* La₃Ag₂Se₃F₇ (P1̄, no. 2): ML-r2SCAN+rVV10 enthalpy of formation -3.04 eV/atom